Output of a DFT surrogate for known or invented materials:

BaSnTeO6 [Cm]; ML-DFT-r2SCAN; elastic shear modulus: 40.7 GPa